Machine-learning estimates, not calculations

formula; space group; case; functional; remark; result
3C-SiC; F-43m; As on C's site next to Be on Si's site; ML-HSE06; shallow levels aren't counted; (+1/0) level measured from the valence band maximum 0.27 eV
diamond cubic Si; Fd-3m; S on Si's site next to interstitial vanadium (V, which isn't a vacancy); ML-predicted HSE06; -; binding energy Eb (energy released on pairing) for S(Si) (q = 0) + vanadium(i) (q = 0) → (S(Si)–vanadium(i)) (q = 0) 1.65 eV
orthorhombic Si2N2O; -; complex of an interstitial H atom and the Sr_Si substitutional defect at nearest-neighbour separation; estimated HSE06; -; binding energy of the complex formed via Sr_Si(0) + H_i(+1) → Sr_Si–H_i(+1) 1.65 eV
bixbyite In2O3; -; interstitial C with charge +2; surrogate r2SCAN; -; diffusion barrier 1.56 eV
α-Al2O3; R-3c; single Re atom replacing Al with substitutional N on the O site as its nearest neighbour; ML-HSE06; shallow levels aren't counted; position of the +3/+2 level above the VBM 1.23 eV
Hf0.5Zr0.5O2 in hafnia's polar orthorhombic form, with Hf and Zr in alternate (001) planes; -; single Cd atom replacing Zr and La on the Zr sublattice side by side; ML-predicted HSE06; shallow levels aren't counted; transition level above valence band (-1/-3) 1.46 eV
wurtzite AlN; P63mc; Sb on the Al sublattice adjacent to the Mn interstitial; ML-estimated HSE06; shallow levels aren't counted; transition level above valence band (0/-1) 5.06 eV
α-quartz SiO2; -; Mg on Si's site next to interstitial Na; ML-predicted HSE06; shallow levels aren't counted; ε(0/-1) above the valence band maximum 2.1 eV
C; -; interstitially diffusing Pt with charge +2, diamond-cubic; ML-HSE06; -; kinetic barrier to long-range diffusion 4.43 eV
WSe2; P63/mmc; diffusing Ru interstitials carrying total charge +1, bulk 2H; estimated r2SCAN; -; hopping barrier for long-range diffusion 1.3 eV
wurtzite GaN; -; first-neighbour pair formed by an interstitial Be atom and Mo at a site normally held by Ga; ML-predicted HSE06; shallow levels aren't counted; E(+1/0) − E_VBM 3.13 eV
monoclinic ZrO2; -; 1NN complex of an interstitial Cu atom with a single O interstitial; ML-estimated HSE06; shallow levels aren't counted; ε(0/-1) − E_V 2.87 eV
tetragonal SrTiO3; -; single Ti interstitial and one W atom in place of a host Sr atom side by side; surrogate HSE06; -; binding energy (positive if they attract) (W_Sr(-1) + Ti_i(+2) + e⁻ → W_Sr–Ti_i(0)) 2 eV
La2O3; -; O-site Ga with an adjacent O vacancy in the -1 charge state, hexagonal; surrogate r2SCAN; -; migration barrier 2.63 eV
ZnS; F-43m; migration of interstitial nitrogen, zinc-blende, charge 0; estimated r2SCAN; -; migration barrier 1.47 eV
2H-MoS2; -; nearest-neighbor pair of Ta substituting for Mo and Ba at a Mo site; estimated HSE06; -; binding energy (positive if they attract) (Ba_Mo(0) + Ta_Mo(-1) + h⁺ → Ba_Mo–Ta_Mo(0)) 0.59 eV